Surrogate-model predictions

α-quartz SiO2 [P3221], 1NN complex of the P_Si substitutional defect with S at a site normally held by O; estimated HSE06 (remark: shallow levels aren't counted); +2/+1 ionization level above the VBM 0.02 eV
Sc2O3 [Ia-3], interstitial sulfur diffusion, bixbyite, charge 0; surrogate r2SCAN; migration barrier 1.39 eV
β-Ga2O3 [C2/m], W in place of one Ga atom beside Hf replacing a Ga atom; estimated HSE06 (remark: shallow levels aren't counted); +3/+2 level, VBM-referenced 2.03 eV
GaSb [F-43m], Sr_Ga bound to a nearest-neighbour Ga vacancy carrying total charge -4, zinc-blende; ML-predicted HSE06; long-range migration barrier 2.35 eV
monoclinic HfO2, single Be atom replacing Hf adjacent to Sc substituting for Hf; ML-HSE06; energy released by the reaction Be_Hf(+1) + Sc_Hf(-1) → Be_Hf–Sc_Hf(0) 0.93 eV
Si, W_Si-V_Si pair in charge state 0, diamond-cubic; ML-HSE06; migration barrier 2.34 eV
monoclinic ZrO2 [P21/c], Ca_Zr substitutional defect and the P_Zr substitutional defect side by side; estimated HSE06; neutral complex dissociation energy 3.79 eV
MgO [Fm-3m], Te_O substitutional defect and an interstitial H atom on neighbouring sites; ML-HSE06; fixed-charge binding energy for Te_O(+2) + H_i(+1) → Te_O–H_i(+3) -0.28 eV
AlAs [F-43m], interstitial calcium diffusion, zinc-blende, charge +2; ML-estimated r2SCAN; diffusion barrier 1.56 eV
tetragonal SrTiO3 [I4/mcm], nearest-neighbor pair of a Sn_Sr substitution and scandium in place of one titanium atom; surrogate HSE06; binding energy (positive if they attract) (Sc_Ti(-1) + Sn_Sr(0) → Sc_Ti–Sn_Sr(-1)) -0.02 eV
InGaZnO4 [P2/m], interstitially diffusing Ti, q = +3, ordered crystalline; estimated HSE06; migration energy 1.35 eV
zinc-blende CdTe [F-43m], Br on Te's site next to F on Te's site; ML-predicted HSE06; binding energy (positive if they attract) (Br_Te(+1) + F_Te(-1) → Br_Te–F_Te(0)) 0.59 eV
HfZrO4 [Pc], nearest-neighbour pair of N occupying one O site and an empty Zr lattice site, an ordered alloy; surrogate HSE06; complex binding energy, N_O(-1) + v_Zr(-2) → N_O–v_Zr(-3) 1.53 eV
rutile GeO2, single Ba atom replacing Ge and the Mg-on-Ge substitution side by side; estimated HSE06 (remark: shallow levels aren't counted); ε(+1/0) referenced to the valence band edge 0.5 eV
fluorite CeO2, 1NN complex of a single Ta atom replacing Ce with a single W atom replacing Ce; ML-predicted HSE06; neutral binding energy 0.37 eV
fcc Pt, Y_Pt with a neighbouring V_Pt; ML-r2SCAN; diffusion barrier 1.85 eV
diamond-cubic Ge [Fd-3m], titanium at a germanium site beside nitrogen on the germanium site; ML-HSE06; binding energy (positive if they attract) (Fermi level at the conduction band's bottom) 1.01 eV
LaAlO3, -2 state of S_i, rhombohedral; ML-estimated r2SCAN; activation energy for migration 1.29 eV
TaN [P-6m2], Au on N moving with a neighbouring V_N, WC-type; estimated r2SCAN; migration barrier 5.02 eV
4H-SiC [P63mc], Ga on Si's site next to vanadium (V, which isn't a vacancy) on Si's site; ML-HSE06; E_bind (neutral defects, energy released on pairing) 1.47 eV
zinc-blende ZnS, Ti on Zn's site next to W on Zn's site; ML-HSE06 (remark: shallow levels aren't counted); transition level above valence band (+3/+2) 0.94 eV
wurtzite BeO, La_Be-Ti_Be pair; ML-HSE06; reaction energy gain for La_Be(-1) + Ti_Be(0) → La_Be–Ti_Be(-1) 1.79 eV
La2O3, diffusing Ag interstitials in charge state +2, hexagonal; estimated HSE06; migration enthalpy 0.95 eV
zinc-blende ZnSe, Cr atom at an interstitial site, q = 0; ML-estimated r2SCAN; rate-limiting migration barrier 0.59 eV